Estimates, from a fitted model

compound | ML-estimated band-gap energy [electron volts]
ZnGaAlS4 3.91
Ba2B4H2Se9 2.89
RbBa2Ta3O10 3.65
InCuSe1.14S0.86 1.15
Pnma MgSiS0.3O2.7 6.41
Rb2NbLiSe4 2.40
NiCr1.7Sc0.3O4 2.84
Y2Zr2S2O5 3.25
LiMgGaN2 3.48
ZnS0.63O0.37 3.00
Mg1.16Cu1.548Ag0.172Pb0.99Se4 0.94
K2MnH4Cl2O10 3.45
AlAs0.43Sb0.57 1.66
SmMg3Ge3N7 3.56
K3Ag(MoO4)2 3.49
Cs2Br4O 2.05